Estimates for ideal, clean interfaces

| compound | functional | remark | work of separation [J/m²] |
|---|---|---|---|
| Pt(111) on Ta-ended Ta2N(10−11) (ε-Fe2N structure) | ML-r²SCAN+rVV10 | this method has passed no lab check, and failed one on pairs that react | 5.7 |
| cubic La(100) on cubic LaRu$_{2}$(100) | ML-r²SCAN+rVV10 | - | 3 |
| Pmmn RuB2(100) on P6/mmm NbAu2(10-11) | ML-r²SCAN+rVV10 | - | 3.5 |
| L12 ScRh$_{3}$(110) on α-SrTa$_{2}$O$_{6}$(100) | ML-r²SCAN+rVV10 | this method failed a lab check: work of separation | 1.8 |
| cubic ZrN(100) on cubic ZnS(100) | ML-r²SCAN+rVV10 | this method failed a lab check: work of separation | 1.4 |
| marcasite-type NiSb$_{2}$(010) on orthorhombic BaCu$_{2}$S$_{2}$(100) | ML-r²SCAN+rVV10 | this method failed a lab check: work of separation | 1.4 |
| bct In(101) on tetragonal AgAlSe$_{2}$(101) | ML-r²SCAN+rVV10 | this method failed a lab check: work of separation | 0.8 |
| cubic HoTe(100) on orthorhombic Sr$_{3}$P$_{4}$(100) | ML-r²SCAN+rVV10 | this method failed a lab check: work of separation | 1 |
| P-3m1 BaMg2Sb2(0001) on F-43m AlAs(111)B | ML-r²SCAN+rVV10 | - | 1.4 |
| tetragonal Mo$_{2}$B(001) on B2 TbZn(100) | ML-r²SCAN+rVV10 | - | 3.9 |
| Rh(001)/TiSi(210) | ML-r²SCAN+rVV10 | this method has passed no lab check, and failed one on pairs that react | 5 |
| P6/mmm TiB2(0001) on Cmcm NiB(111) | ML-r²SCAN+rVV10 | - | 5.4 |
| P-3m1 Ag2F(10-10) on Fm-3m CrN(100) | ML-r²SCAN+rVV10 | this method failed a lab check: work of separation | 2.3 |
| P-62m TaN(11-20) on P63/mmc InSe(0001) | ML-r²SCAN+rVV10 | this method failed a lab check: work of separation | 0.3 |
| Cu3Au(111) on MgSiN2(100) (β-NaFeO2 structure) | ML-r²SCAN+rVV10 | this method failed its lab check | 1.7 |
| Pm-3m Sr3SnO(110) on P63/mmc Cr2AlC(10-10) | ML-r²SCAN+rVV10 | - | 1.4 |
| tetragonal V$_{3}$B$_{2}$(110) on orthorhombic CaB$_{2}$O$_{4}$(001) | ML-r²SCAN+rVV10 | this method failed a lab check: work of separation | 1.4 |
| P-3m1 CaO2H2(0001) on F-43m GaP(111)B | ML-r²SCAN+rVV10 | - | 0.6 |
| bct In(101) on cubic Pd$_{3}$Sn(111) | ML-r²SCAN+rVV10 | - | 2.2 |
| Fm-3m NiSi2(111) on R-3m RbHoO2(0001) | ML-r²SCAN+rVV10 | this method failed a lab check: work of separation | 0.5 |
| cubic Fe$_{3}$O$_{4}$(100) on orthorhombic FeB(210) | ML-r²SCAN+rVV10 | - | 1.9 |
| tetragonal Nb$_{5}$Se$_{4}$(100) on monoclinic Ta$_{2}$Se$_{3}$(10-1) | ML-r²SCAN+rVV10 | - | 0.6 |
| tetragonal CuAu(101) on hexagonal MoC(10-10) | ML-r²SCAN+rVV10 | - | 2.8 |
| TiSi$_{2}$(010) [Fddd] on monoclinic Te$_{2}$O$_{5}$(001) | ML-r²SCAN+rVV10 | this method failed a lab check: work of separation | 2.1 |